Task: estimate the ML model of a learned potential result for a-Al₀.₃₉Sc₀.₃₂Si₀.₂₉Ox.
Answer: density (d) 3.0 g/cm³

Task: estimate the ML model of a learned potential result for a-As–Se (92 at.% As and 8 at.% Se).
Answer: density (d) 4.6 g/cm³

Q: What does an ML model of a learned potential give for a-Si₀.₅₄Y₀.₃₂Al₀.₀₈Ti₀.₀₆Ox?
A: The density (d) is 3.3 g/cm³.

Q: What does an ML model of a learned potential give for amorphous Al53Si42Sr5 oxynitride with 23% N?
A: The density (d) is 2.9 g/cm³.

Task: estimate the ML model of a learned potential result for a-Ge–Si–Sb–Te–Se (33 at.% Ge, 9 at.% Si, 7 at.% Sb, 15 at.% Te and 36 at.% Se).
Answer: density (d) 4.6 g/cm³

Q: What does an ML model of a learned potential give for a-Si-La-O-N (cation ratio Si:La = 92:8, N/(N+O) = 0.18)?
A: The density (d) is 2.8 g/cm³.

Task: estimate the ML model of a learned potential result for a-Si–Sb–Te (18 at.% Si, 8 at.% Sb and 74 at.% Te).
Answer: density (d) 5.0 g/cm³

Q: What does an ML model of a learned potential give for amorphous Sr65Sb21Y14 oxide?
A: The density (d) is 4.4 g/cm³.

Task: estimate the ML model of a learned potential result for a-Si–As–Te–Se (31 at.% Si, 15 at.% As, 25 at.% Te and 29 at.% Se).
Answer: density (d) 3.7 g/cm³

Q: What does an ML model of a learned potential give for amorphous Mg64Si36 oxynitride with 26% N?
A: The density (d) is 2.8 g/cm³.

Task: estimate the ML model of a learned potential result for amorphous Si54Ta46 oxide.
Answer: density (d) 4.3 g/cm³

Q: What does an ML model of a learned potential give for a-SiMgAlOx (Si:Mg:Al = 78:16:6)?
A: The density (d) is 2.3 g/cm³.

Q: What does an ML model of a learned potential give for a-Si–Se (45 at.% Si and 55 at.% Se)?
A: The density (d) is 3.1 g/cm³.

Task: estimate the ML model of a learned potential result for amorphous Si88La12 oxynitride with 40% N.
Answer: density (d) 3.2 g/cm³

Q: What does an ML model of a learned potential give for amorphous Sb49Sr32La19 oxide?
A: The density (d) is 4.8 g/cm³.

Task: estimate the ML model of a learned potential result for amorphous Si62Y20Mg18 oxide.
Answer: density (d) 3.0 g/cm³

Q: What does an ML model of a learned potential give for a-Ga–Ge–Te–S (5 at.% Ga, 40 at.% Ge, 10 at.% Te and 45 at.% S)?
A: The density (d) is 3.8 g/cm³.

Task: estimate the ML model of a learned potential result for a-Al-Si-O-N (cation ratio Al:Si = 59:41, N/(N+O) = 0.37).
Answer: density (d) 2.9 g/cm³

Q: What does an ML model of a learned potential give for a-Ga-Mg-O-N (cation ratio Ga:Mg = 61:39, N/(N+O) = 0.16)?
A: The density (d) is 3.8 g/cm³.

Q: What does an ML model of a learned potential give for a-Sc-Si-Ti-O-N (cation ratio Sc:Si:Ti = 46:44:10, N/(N+O) = 0.09)?
A: The density (d) is 3.1 g/cm³.

Q: What does an ML model of a learned potential give for a-Si-Al-Sr-O-N (cation ratio Si:Al:Sr = 56:36:8, N/(N+O) = 0.4)?
A: The density (d) is 3.0 g/cm³.

Task: estimate the ML model of a learned potential result for a-As–Te (17 at.% As and 83 at.% Te).
Answer: density (d) 5.7 g/cm³

Task: estimate the ML model of a learned potential result for a-Si–Sb–Te–Se (22 at.% Si, 2 at.% Sb, 27 at.% Te and 49 at.% Se).
Answer: density (d) 3.9 g/cm³

Task: estimate the ML model of a learned potential result for a-Si-Sc-O-N (cation ratio Si:Sc = 67:33, N/(N+O) = 0.19).
Answer: density (d) 2.8 g/cm³

Task: estimate the ML model of a learned potential result for a-Si-Mg-O-N (cation ratio Si:Mg = 88:12, N/(N+O) = 0.27).
Answer: density (d) 2.5 g/cm³

Q: What does an ML model of a learned potential give for a-Ge–Si–Te (35 at.% Ge, 14 at.% Si and 51 at.% Te)?
A: The density (d) is 4.9 g/cm³.

Q: What does an ML model of a learned potential give for a-Si-Al-O-N (cation ratio Si:Al = 89:11, N/(N+O) = 0.37)?
A: The density (d) is 2.6 g/cm³.

Task: estimate the ML model of a learned potential result for a-Ga₀.₃₇La₀.₂₄Ta₀.₂₁Si₀.₁₈Ox.
Answer: density (d) 5.3 g/cm³

Task: estimate the ML model of a learned potential result for amorphous Ta58Mg38Sr4 oxide.
Answer: density (d) 6.1 g/cm³

Task: estimate the ML model of a learned potential result for a-Mg₀.₄₂Al₀.₃₈Si₀.₂Ox.
Answer: density (d) 2.8 g/cm³

Task: estimate the ML model of a learned potential result for a-Ga–As–Se (8 at.% Ga, 29 at.% As and 63 at.% Se).
Answer: density (d) 4.3 g/cm³

Q: What does an ML model of a learned potential give for a-Si-Y-O-N (cation ratio Si:Y = 78:22, N/(N+O) = 0.3)?
A: The density (d) is 3.2 g/cm³.